At the ML-r2SCAN on a learned potential's paths level, vacancy-mediated In self-diffusion in InPd3C (#221) (path: the easiest) shows an Em of 1.26 eV.

At the ML-r2SCAN on a learned potential's paths level, O migration by the interstitial mechanism in Ca2CuHgO4 (P4/mmm) (charge: -2, path: the easiest) shows an Em of 0.97 eV.